Properties predicted by machine learning for possibly hypothetical materials (not first-principles results):

We ran ML-DFT-r2SCAN on Ti3ZrGe5 (P2_1/m, monoclinic) and found that its predicted energy gap is 0.00 eV.
We ran ML-DFT-r2SCAN on Ir2InZr2 (P4/mbm, tetragonal) and found that its predicted energy gap is 0.00 eV.